Surrogate-model predictions for known or invented materials.

Crystal  Space group  Case  Functional  Remark  Result
Ag₂O₈Tl₂Zr₃  C2/m  -  ML-r2SCAN + spin-orbit coupling  -  k-linear spin-splitting coefficient of the valence band 0.0000 eV Å
Ba₂HfO₆Tc  Fm3̄m  -  ML-DFT (r2SCAN)  -  formation energy with SOC -3.06 eV/atom
ZnAl₂O₄(110)/ThO₂(110) interface  -  -  ML-r2SCAN+rVV10  -  interface dipole (ID) 2.42 eV
Te₂W  P6₃/mmc  substitutional rhenium impurity at the tungsten site, in the growth that favours it most  ML-r2SCAN+rVV10 with HSE06 band edges  further charges may be stable  energy of formation for net charge +1 with the electron chemical potential at the VBM 0.22 eV
Ho₃La₃Ru₂Sc₃Y₃  Pnma  -  ML-DFT (r2SCAN)  -  B/G 2.01
FrKSe₃V  C2/m  -  ML-r2SCAN+rVV10  -  volume 34.2 Å³ per atom
H₃₀N₄O₂S₂Si₂₈  P1̄  -  ML-r2SCAN + spin-orbit coupling  -  r2SCAN E_g w/ SOC 1.98 eV
Co₉Ta₂Y  R3̄m  -  ML-DFT (r2SCAN)  -  unscreened plasma energy of the conduction electrons 2.72 eV
Cs3Li2I5  C2/m  -  ML-r2SCAN+rVV10 shifted to the HSE06 gap  -  n(0) 1.77
Al₄C₂Si  Cmcm  -  ML-DFT (r2SCAN)  -  13 component of the elastic stiffness tensor in Voigt notation 58 GPa
Ba₃CaF₁₆Mg₄  Cm  at 300 K  ML-DFT (r2SCAN)  -  c-axis lattice thermal conductivity 1.08 W/(m K)
NiO₃Zr  R3c  -  ML-r2SCAN+U shifted to the HSE06 gap  -  real refractive index (589 nm) 2.13
AsLi₂Pt₃  R3̄m  -  ML-DFT (r2SCAN)  -  Fermi-level density of states 0.340 per eV per atom
Ba₄MgTe₅  R3̄m  -  ML-r2SCAN+rVV10  -  phonon free energy at 1000 K -555 meV atom⁻¹
Ba₈CuP₅  Amm2  -  ML-DFT (r2SCAN)  -  transverse contraction ratio 0.271
AuPd₂W  I4̄m2  -  ML-DFT (r2SCAN)  -  estimated electronic band gap E_g with SOC included 0.00 eV
TlTaBr6  C2/c  -  ML-r2SCAN + spin-orbit coupling  -  spin-orbit-induced spin splitting in the conduction band 0.0 meV
CuNiPt₂  R3̄m  -  ML-DFT (r2SCAN)  -  resistivity scaling figure of merit ρλ for the best axis 6.02 ×10⁻¹⁶ Ω m²
NaSTeTm  P4̄2₁m  -  ML-r2SCAN+rVV10 and r2SCAN  -  polaron mass for holes 0.78 mₑ
CeGe₂Sr₂  I4/mmm  -  ML-DFT (r2SCAN)  -  reflectivity for light of wavelength 550 nm 43.5 %
Ga₁₆Ru₃Y₄  P4/mmm  -  ML-DFT (r2SCAN)  -  spin polarization ratio at the Fermi energy (absolute value) 2.2 %
BaCr₂Cu₃O₁₂Sb₂  Pn3̄  -  ML-r2SCAN+U  -  average speed of sound 4.55 km s⁻¹
Ge₂Ta₄V₆Y  I4mm  -  ML-DFT (r2SCAN)  -  estimated electronic band gap E_g with SOC included 0.00 eV
AcH₄Ir  C2/c  -  ML-DFT (r2SCAN)  -  density of states effective mass for electrons 1.27 mₑ